Formula	Symmetry	Functional	Remark	Result
rhombohedral BaMgBe₂Ru₂O₉	R3̄m	ML-r2SCAN meta-GGA	-	formation enthalpy -2.11 eV/atom
Ba₀.₅Sr₀.₅Hf₀.₂₅Ge₀.₇₅O₃/LaAlₓLu₁₋ₓO₃ (x = 0.5) heterojunction, coherently strained to (001)-oriented La₀.₅Bi₀.₅ScO₃	-	an ML model of a dielectric-dependent hybrid with spin–orbit coupling	this method failed a lab check	valence band discontinuity ΔEv (positive if higher in Ba₀.₅Sr₀.₅Hf₀.₂₅Ge₀.₇₅O₃) -0.28 eV
amorphous SiO2/HfO2 with an oxide layer of 50% Al and 50% La	-	ML-r2SCAN meta-GGA	a learned potential made the glass; this method failed a lab check; the HfO2 is largely crystalline	gate threshold voltage shift -0.351 V
Ta2WTc2	Cmmm	ML-r2SCAN meta-GGA	-	bulk resistivity at room temperature 5.4 μΩ cm